# Output of a DFT surrogate (not first-principles results)

Task: estimate the ML-r2SCAN+U result for MoW3O8 (P212121).
Answer: B_0 200 GPa

Q: What does ML-r2SCAN with HSE06 band edges give for a Nᵢ center in sodium cyanamide (#139) (in the growth that favours it most) (remark: further charges may be stable)?
A: The formation energy with the Fermi level at midgap is 4.27 eV.

Q: What does an ML model of a dielectric-dependent hybrid + SOC give for NaNbO3/Ba0.5Sr0.5TiO3 on LaScO3(001) (remark: this method failed a lab check)?
A: The valence band offset ΔE_v (positive if lower in Ba₀.₅Sr₀.₅TiO₃) is -0.10 eV.

Task: estimate the ML-r2SCAN result for Ca₄MgS₅ (#71).
Answer: B_0 64 GPa

Q: What does ML-r2SCAN give for Gd₃AlO₆(061) (#36)?
A: The ionization potential is 5.38 eV.

Q: What does ML-r2SCAN+rVV10 give for Re(0001) on Y2SiO5(001) (X2 oxyorthosilicate structure) (remark: this method failed a lab check)?
A: The ideal work of separation (W_sep) is 1.19 J/m^2.

Q: What does ML-r2SCAN give for Ta-B-Mo amorphous alloy (36 at.% B and 17 at.% Mo, balance Ta) (remark: a learned potential made the glass)?
A: The density is 13.08 g/cc.

Q: What does ML-r2SCAN give for Y₁₆Co₁₆CuAg₇(112̄1) (#156)?
A: The surface energy per unit area is 1.31 J/m^2.

Q: What does ML-HSE06 give for Al on Hf's site in Hf2Rh2BiAs (Pm) (remark: further charges may be stable)?
A: The E(0/1-) - E_VBM is 0.01 eV.

Task: estimate the ML-r2SCAN result for MoPt2Si3 on 6H-SiC(0001).
Answer: interface energy 1.37 J/m^2

Q: What does ML-r2SCAN+U give for KNa₂FeV₂O₈ (#147) (remark: without LO-TO splitting)?
A: The highest phonon wavenumber at q = 0 (without LO–TO splitting) is 959 cm^-1.

Q: What does ML-HSE06 + SOC give for the junction between In₀.₄₃₇₅Ga₀.₅₆₂₅As and In₀.₅Al₀.₅As₀.₂₅P₀.₇₅, strained to InP (001) (remark: this method failed a lab check)?
A: The conduction band offset ΔE_c (positive if lower in In₀.₄₃₇₅Ga₀.₅₆₂₅As) is 0.70 eV.